ML-r2SCAN with HSE06's shift predicts that a-Ge0.44Te0.26Sb0.16Se0.14 (remark: a learned potential made the glass; this method failed a lab check) has a predicted Tauc optical gap of 0.41 eV.

ML-r2SCAN+rVV10 with HSE06 band edges gives the V_{Ag} defect in AgZn2AlTe4 (silver zinc aluminum telluride) (space group I-42m) (remark: further charges may be stable) an E(-/0) - E_VBM of 0.04 eV.

ML-r2SCAN+rVV10 predicts that a-Al0.79Sn0.21Ox (remark: a learned potential made the glass) has a modulus of elasticity of 160 GPa.

ML-r2SCAN+rVV10 predicts that the (310) facet of Mn3CBi (space group Pm-3m) has a work function Φ of 4.00 eV.

ML-r2SCAN with HSE06 band edges predicts that Mo3Ge deposited on 6H-SiC(0001) (remark: this method failed a lab check) has an n-type SBH of 0.88 eV.

ML-r2SCAN gives Sc3MgO (scandium magnesium oxide) (space group Pm-3m) a predicted Eg of 0.00 eV.

ML-r2SCAN gives Sc4Ta8Nb12Mo2W (space group I4/mmm) a predicted Eg of 0.00 eV.

ML-r2SCAN+rVV10 gives InGaAs2(112) (P-4m2) [zincblende (110)]/TaRuSb(110) (F-43m) (remark: this method failed a lab check) a W_sep of 2.19 J m-2.